Estimates from a network trained on simulations for known or invented materials.

Compound; Method; Remark; Electron barrier [eV]
I4/mmm Pt2Si(101) on P-3m1 La2O2Se(0001); ML-r2SCAN+rVV10 with HSE06 band edges; this method failed a lab check; 1.90